Surrogate-model predictions

1. β-trisilicon tetranitride, (Fe_Si + Al_Si) complex: surrogate HSE06 binding energy (positive if they attract) (Al_Si(-1) + Fe_Si(-1) → Al_Si–Fe_Si(-2)) -0.58 eV
2. monoclinic hafnium(IV) oxide in P2₁/c, monoclinic, (Liᵢ + Kᵢ) complex: ML-HSE06 binding energy (positive if they attract) (K_i(+1) + Li_i(+1) → K_i–Li_i(+2)) -0.08 eV
3. rutile tin(IV) oxide, (Si_Sn + Mg_Sn) complex: estimated HSE06 binding energy (positive if they attract) (between neutral defects) 0.93 eV
4. α-Al2O3 in R-3c, Zr on Al's site next to interstitial N: ML-predicted HSE06 binding energy (positive if they attract) (Zr_Al(+1) + N_i(+1) → Zr_Al–N_i(+2)) -0.01 eV
5. diamond cubic elemental silicon in Fd3̄m, cubic, (O_Si + Ge_Si) complex: surrogate HSE06 binding energy (positive if they attract) (Ge_Si(0) + O_Si(+2) → Ge_Si–O_Si(+2)) 0.25 eV
6. 4H-carborundum, (Mg_C + Al_Si) complex: ML-predicted HSE06 binding energy (positive if they attract) (Al_Si(0) + Mg_C(+3) → Al_Si–Mg_C(+3)) 1.69 eV
7. alpha-quartz silicon(IV) oxide, (Hᵢ + Lu_Si) complex: surrogate HSE06 binding energy (positive if they attract) (Lu_Si(0) + H_i(+1) → Lu_Si–H_i(+1)) 1.23 eV
8. hexagonal gallium mononitride, (Clᵢ + Si_Ga) complex: surrogate HSE06 binding energy (positive if they attract) (Fermi level at mid-gap) -0.36 eV
9. A-type lanthanum sesquioxide, (Ga_La + Ga_La) complex: estimated HSE06 binding energy (positive if they attract) (between neutral defects) 0.22 eV
10. zinc-blende gallium monoarsenide in F4̄3m, cubic, (Mg_Ga + Cu_Ga) complex: ML-estimated HSE06 binding energy (positive if they attract) (Cu_Ga(0) + Mg_Ga(-1) → Cu_Ga–Mg_Ga(-1)) 0.07 eV
11. wurtzite aluminium nitride in P6₃mc, hexagonal, (Cᵢ + Li_Al) complex: estimated HSE06 binding energy (positive if they attract) (Li_Al(-2) + C_i(0) → Li_Al–C_i(-2)) 1.06 eV
12. monoclinic gallium sesquioxide, (Cᵢ + Na_Ga) complex: ML-predicted HSE06 binding energy (positive if they attract) (Na_Ga(-2) + C_i(+1) → Na_Ga–C_i(-1)) 1.26 eV